Approximate values from a learned model for possibly hypothetical materials

When the Ca<sub>0.5</sub>Ba<sub>0.5</sub>TiO<sub>3</sub>/sodium tantalate interface grown on SrTiO<sub>3</sub>(001) is calculated with an ML model of a dielectric-dependent hybrid + spin-orbit coupling (remark: this method failed a lab check), the valence band offset of the first layer with respect to the second layer is 0.6 eV.

When the K<sub>0.5</sub>Ag<sub>0.5</sub>Ta<sub>0.5</sub>Nb<sub>0.5</sub>O<sub>3</sub>/potassium metaantimonate interface grown on SrTiO<sub>3</sub>(001) is calculated with an ML model of a dielectric-dependent hybrid + spin-orbit coupling (remark: this method failed a lab check), the valence band offset of the first layer with respect to the second layer is 0.7 eV.

When the KSb<sub>0.25</sub>Nb<sub>0.75</sub>O<sub>3</sub>/Sr<sub>0.5</sub>Ca<sub>0.5</sub>Sn<sub>0.25</sub>Ti<sub>0.75</sub>O<sub>3</sub> interface grown on NdScO<sub>3</sub>(001) is calculated with an ML model of a dielectric-dependent hybrid + spin-orbit coupling (remark: this method failed a lab check), the valence band offset of the first layer with respect to the second layer is -0.1 eV.

When the Ba<sub>0.5</sub>Pb<sub>0.5</sub>Zr<sub>0.25</sub>Ti<sub>0.75</sub>O<sub>3</sub>/Sr<sub>0.5</sub>Pb<sub>0.5</sub>Zr<sub>0.75</sub>Ti<sub>0.25</sub>O<sub>3</sub> interface grown on NdGaO<sub>3</sub>(001) is calculated with an ML model of a dielectric-dependent hybrid + spin-orbit coupling (remark: this method failed a lab check), the valence band offset of the first layer with respect to the second layer is -0.2 eV.